# ML estimates for materials that may not exist (not calculations)

When Ni3In2S2 (R-3m) is calculated with ML-r²SCAN, the solar absorptance of an opaque sample is 50.8 %.